Estimates, from a fitted model

Table. ML-estimated characteristic Debye temperature [K].
Pd2 Pt3 258
Br3 I6 Tm1 100
Cr1 S3 Si1 337
Y<sub>0.7</sub>V<sub>0.3</sub> 241
Au1 Cl1 K4 O7 S2 235
Pr2FeC4 369
Nb<sub>0.3</sub>Hf<sub>0.7</sub> 150
Ge6 La2 Mg3 O18 452
Cu<sub>0.9</sub>Pd<sub>0.1</sub> 327
Ca<sub>0.94</sub>Rb<sub>0.06</sub>O 603
Sr<sub>2</sub>CuTe<sub>0.07</sub>W<sub>0.93</sub>O<sub>6</sub> 362
Er2 Ni3 Si5 444
Cd1 Er2 Si2 332
ScIn2.97Ga0.03 199
SrPdGa3 272
Ge6 Ho1 Ni6 393
Ce2 Co1 S4 295
Cu(NiSe)2 (I4/mmm) 255
BaS0.95N0.05Bi 151
In1 Mn4 Pr1 289
Fe1 Mg1 O8 W3 427
Ag1 Mn1 Ni4 (F-43m, cubic) 347
Gd1 Sn1 229
La3Re7 174